Surrogate-model predictions for known or invented materials.

Compound & Theory & Remark & Separation energy per unit area [J/m2] \\
\hline
bilayer SrBi$_{2}$O$_{4}$ & ML-r2SCAN+rVV10 & this method failed a lab check & 0.353 \\
bilayer NbRuTe$_{4}$ & ML-r2SCAN+rVV10 & this method failed a lab check & 0.372 \\
bilayer MgSe & ML-r2SCAN+rVV10 & this method failed a lab check & 0.261 \\
bilayer CrSbSe$_{4}$ & ML-r2SCAN+rVV10 & this method failed a lab check & 0.304 \\
bilayer ScAgP$_{2}$S$_{6}$ & ML-r2SCAN+rVV10 & this method failed a lab check & 0.242 \\
bilayer Zr$_{5}$As$_{2}$S$_{4}$ & ML-r2SCAN+rVV10 & this method failed a lab check & 0.378 \\
bilayer TaNi$_{2}$Te$_{2}$ & ML-r2SCAN+rVV10 & this method failed a lab check & 0.371 \\
bilayer Sn$_{2}$TlSe$_{3}$ & ML-r2SCAN+rVV10 & this method failed a lab check & 0.425 \\